compound	space group	theory	mean linear thermal expansion at 300 K by r2SCAN [10⁻⁶/K]
Nd3AgSiS7	P63	ML-r2SCAN, quasi-harmonic to first order	11.1